Cs3Ge2Br3I4 (space group Immm) / ML-r2SCAN + SOC / r2SCAN gap with the coupling: 0.90 eV
Al2 Ba1 H16 N8 (space group Pc, #7) / ML-r2SCAN + SOC / r2SCAN gap with the coupling: 3.82 eV